Surrogate-model predictions

A defect pair of the Mn interstitial and a missing Sc atom in cubic scandium sesquioxide (space group Ia$\bar{3}$) was studied in ML-predicted HSE06, where its pair binding energy (isolated defects minus complex) for V$_{\mathrm{Sc}}^{3-}$ + Mn$_{\mathrm{i}}^{0}$ ⇌ (V$_{\mathrm{Sc}}$-Mn$_{\mathrm{i}}$)$^{3-}$ equals 1.04 eV.

A defect pair of a Si-for-O substitution and a Ge-for-Ga substitution in beta-gallium sesquioxide was studied in estimated HSE06, where its pair binding energy (isolated defects minus complex) for Ge$_{\mathrm{Ga}}^{1+}$ + Si$_{\mathrm{O}}^{5+}$ ⇌ (Ge$_{\mathrm{Ga}}$-Si$_{\mathrm{O}}$)$^{6+}$ equals -1.29 eV.

F on O's site next to Lu on Hf's site in HfO2 (space group Pca21) was studied in surrogate HSE06, where its pair binding energy (isolated defects minus complex) for F$_{\mathrm{O}}^{1-}$ + Lu$_{\mathrm{Hf}}^{1-}$ ⇌ (F$_{\mathrm{O}}$-Lu$_{\mathrm{Hf}}$)$^{2-}$ equals 0.22 eV.

A defect pair of the C interstitial and a Sn-for-Al substitution in aluminium nitride was studied in surrogate HSE06, where its pair binding energy (isolated defects minus complex) for Sn$_{\mathrm{Al}}^{1-}$ + C$_{\mathrm{i}}^{2-}$ ⇌ (Sn$_{\mathrm{Al}}$-C$_{\mathrm{i}}$)$^{3-}$ equals 0.3 eV.